Within ML-HSE06+SOC, In0.1875Ga0.8125As0.625Sb0.375/In0.0625Ga0.9375Sb on GaSb(001) (remark: this method failed a lab check) is found to have a VBO (In$_{0.1875}$Ga$_{0.8125}$As$_{0.625}$Sb$_{0.375}$ relative to In$_{0.0625}$Ga$_{0.9375}$Sb) of -0.1 eV.
the In$_{0.25}$Ga$_{0.75}$As$_{0.375}$Sb$_{0.625}$/AlAs$_{0.5}$Sb$_{0.5}$ heterojunction grown on AlAs$_{0.9375}$Sb$_{0.0625}$(001) was studied in ML-HSE06+SOC (remark: this method failed a lab check), where its VBO (In$_{0.25}$Ga$_{0.75}$As$_{0.375}$Sb$_{0.625}$ relative to AlAs$_{0.5}$Sb$_{0.5}$) equals 0.7 eV.
Within ML-HSE06+SOC, the Al$_{0.8125}$Ga$_{0.1875}$As/GaAs$_{0.5}$P$_{0.5}$ heterojunction grown on GaAs$_{0.3125}$P$_{0.6875}$(001) (remark: this method failed a lab check) is found to have a VBO (Al$_{0.8125}$Ga$_{0.1875}$As relative to GaAs$_{0.5}$P$_{0.5}$) of -0.2 eV.
Within ML-HSE06+SOC, the In$_{0.5}$Ga$_{0.5}$As$_{0.5625}$P$_{0.4375}$/In$_{0.125}$Al$_{0.1875}$Ga$_{0.6875}$Sb heterojunction grown on InP(001) (remark: this method failed a lab check) is found to have a VBO (In$_{0.5}$Ga$_{0.5}$As$_{0.5625}$P$_{0.4375}$ relative to In$_{0.125}$Al$_{0.1875}$Ga$_{0.6875}$Sb) of -0.9 eV.
Within ML-HSE06+SOC, the In$_{0.875}$Ga$_{0.125}$As$_{0.25}$P$_{0.6875}$Sb$_{0.0625}$/AlP$_{0.9375}$Sb$_{0.0625}$ heterojunction grown on AlAs$_{0.4375}$P$_{0.5625}$(001) (remark: this method failed a lab check) is found to have a VBO (In$_{0.875}$Ga$_{0.125}$As$_{0.25}$P$_{0.6875}$Sb$_{0.0625}$ relative to AlP$_{0.9375}$Sb$_{0.0625}$) of 0.9 eV.
Within ML-HSE06+SOC, the In$_{0.3125}$Ga$_{0.6875}$As/In$_{0.1875}$Ga$_{0.8125}$Sb heterojunction grown on GaSb(001) (remark: this method failed a lab check) is found to have a VBO (In$_{0.3125}$Ga$_{0.6875}$As relative to In$_{0.1875}$Ga$_{0.8125}$Sb) of -0.4 eV.
Within ML-HSE06+SOC, the GaAs/Al$_{0.1875}$Ga$_{0.8125}$As$_{0.625}$P$_{0.375}$ heterojunction grown on GaAs(110) (remark: this method failed a lab check) is found to have a VBO (GaAs relative to Al$_{0.1875}$Ga$_{0.8125}$As$_{0.625}$P$_{0.375}$) of 0.2 eV.
Within ML-HSE06+SOC, the Al$_{0.4375}$Ga$_{0.5625}$As/Al$_{0.125}$Ga$_{0.875}$As heterojunction grown on GaAs(110) (remark: this method failed a lab check) is found to have a VBO (Al$_{0.4375}$Ga$_{0.5625}$As relative to Al$_{0.125}$Ga$_{0.875}$As) of -0.2 eV.
the Si$_{0.625}$Ge$_{0.3125}$Sn$_{0.0625}$/Zn$_{0.3125}$Cd$_{0.6875}$S heterojunction grown on Si(001) was studied in ML-HSE06+SOC (remark: this method failed a lab check), where its VBO (Si$_{0.625}$Ge$_{0.3125}$Sn$_{0.0625}$ relative to Zn$_{0.3125}$Cd$_{0.6875}$S) equals 1.6 eV.
the Al$_{0.125}$Ga$_{0.875}$Sb/Zn$_{0.4375}$Cd$_{0.5625}$S$_{0.5625}$Se$_{0.0625}$Te$_{0.375}$ heterojunction grown on GaSb(001) was studied in ML-HSE06+SOC (remark: this method failed a lab check), where its VBO (Al$_{0.125}$Ga$_{0.875}$Sb relative to Zn$_{0.4375}$Cd$_{0.5625}$S$_{0.5625}$Se$_{0.0625}$Te$_{0.375}$) equals 1.0 eV.
the In$_{0.5}$Ga$_{0.5}$As$_{0.875}$P$_{0.125}$/Al$_{0.125}$Ga$_{0.875}$As heterojunction grown on GaAs(001) was studied in ML-HSE06+SOC (remark: this method failed a lab check), where its VBO (In$_{0.5}$Ga$_{0.5}$As$_{0.875}$P$_{0.125}$ relative to Al$_{0.125}$Ga$_{0.875}$As) equals 0.2 eV.
Within ML-HSE06+SOC, the In$_{0.6875}$Al$_{0.3125}$As/Al$_{0.9375}$Ga$_{0.0625}$As$_{0.6875}$Sb$_{0.3125}$ heterojunction grown on InAs(001) (remark: this method failed a lab check) is found to have a VBO (In$_{0.6875}$Al$_{0.3125}$As relative to Al$_{0.9375}$Ga$_{0.0625}$As$_{0.6875}$Sb$_{0.3125}$) of -0.1 eV.
Within ML-HSE06+SOC, the In$_{0.1875}$Ga$_{0.8125}$N/GaP heterojunction grown on GaN(0001) (remark: this method failed a lab check) is found to have a VBO (In$_{0.1875}$Ga$_{0.8125}$N relative to GaP) of -0.3 eV.
the GaSb/In$_{0.875}$Ga$_{0.125}$As$_{0.875}$P$_{0.125}$ heterojunction grown on InP(001) was studied in ML-HSE06+SOC (remark: this method failed a lab check), where its VBO (GaSb relative to In$_{0.875}$Ga$_{0.125}$As$_{0.875}$P$_{0.125}$) equals 0.8 eV.
In0.125Ga0.875As/In0.4375Al0.5625As0.375P0.625 on GaAs(001) was studied in ML-HSE06+SOC (remark: this method failed a lab check), where its VBO (In$_{0.125}$Ga$_{0.875}$As relative to In$_{0.4375}$Al$_{0.5625}$As$_{0.375}$P$_{0.625}$) equals 0.6 eV.
the Al$_{0.75}$Ga$_{0.25}$P/In$_{0.125}$Al$_{0.875}$As$_{0.375}$P$_{0.625}$ heterojunction grown on AlP$_{0.8125}$Sb$_{0.1875}$(001) was studied in ML-HSE06+SOC (remark: this method failed a lab check), where its VBO (Al$_{0.75}$Ga$_{0.25}$P relative to In$_{0.125}$Al$_{0.875}$As$_{0.375}$P$_{0.625}$) equals -0.1 eV.
the MgS$_{0.875}$Te$_{0.125}$/ZnSe$_{0.8125}$Te$_{0.1875}$ heterojunction grown on Ge(001) was studied in ML-HSE06+SOC (remark: this method failed a lab check), where its VBO (MgS$_{0.875}$Te$_{0.125}$ relative to ZnSe$_{0.8125}$Te$_{0.1875}$) equals -1.0 eV.
Within ML-HSE06+SOC, In0.4375Ga0.5625As0.3125P0.6875/Zn0.375Cd0.625S on GaAs(110) (remark: this method failed a lab check) is found to have a VBO (In$_{0.4375}$Ga$_{0.5625}$As$_{0.3125}$P$_{0.6875}$ relative to Zn$_{0.375}$Cd$_{0.625}$S) of 1.2 eV.
the GaSb/GaAs$_{0.375}$Sb$_{0.625}$ heterojunction grown on In$_{0.75}$Al$_{0.25}$As(001) was studied in ML-HSE06+SOC (remark: this method failed a lab check), where its VBO (GaSb relative to GaAs$_{0.375}$Sb$_{0.625}$) equals 0.3 eV.
the In$_{0.1875}$Al$_{0.8125}$P/Al$_{0.25}$Ga$_{0.75}$P heterojunction grown on GaP(110) was studied in ML-HSE06+SOC (remark: this method failed a lab check), where its VBO (In$_{0.1875}$Al$_{0.8125}$P relative to Al$_{0.25}$Ga$_{0.75}$P) equals -0.2 eV.
Within ML-HSE06+SOC, the Cd$_{0.8125}$Mg$_{0.1875}$S$_{0.75}$Se$_{0.25}$/In$_{0.625}$Al$_{0.375}$As$_{0.25}$P$_{0.75}$ heterojunction grown on In$_{0.8125}$Ga$_{0.1875}$P(001) (remark: this method failed a lab check) is found to have a VBO (Cd$_{0.8125}$Mg$_{0.1875}$S$_{0.75}$Se$_{0.25}$ relative to In$_{0.625}$Al$_{0.375}$As$_{0.25}$P$_{0.75}$) of -0.9 eV.
Within ML-HSE06+SOC, the Al$_{0.25}$Ga$_{0.75}$As$_{0.75}$Sb$_{0.25}$/Al$_{0.75}$Ga$_{0.25}$As heterojunction grown on AlAs$_{0.875}$P$_{0.125}$(001) (remark: this method failed a lab check) is found to have a VBO (Al$_{0.25}$Ga$_{0.75}$As$_{0.75}$Sb$_{0.25}$ relative to Al$_{0.75}$Ga$_{0.25}$As) of 0.7 eV.
Within ML-HSE06+SOC, the Hg$_{0.25}$Cd$_{0.75}$S$_{0.125}$Se$_{0.875}$/Cd$_{0.625}$Mg$_{0.375}$Se heterojunction grown on ZnTe(110) (remark: this method failed a lab check) is found to have a VBO (Hg$_{0.25}$Cd$_{0.75}$S$_{0.125}$Se$_{0.875}$ relative to Cd$_{0.625}$Mg$_{0.375}$Se) of 0.4 eV.
Within ML-HSE06+SOC, the Hg$_{0.5}$Cd$_{0.5}$S/Cd$_{0.375}$Mg$_{0.625}$S$_{0.9375}$Se$_{0.0625}$ heterojunction grown on InP(001) (remark: this method failed a lab check) is found to have a VBO (Hg$_{0.5}$Cd$_{0.5}$S relative to Cd$_{0.375}$Mg$_{0.625}$S$_{0.9375}$Se$_{0.0625}$) of 0.6 eV.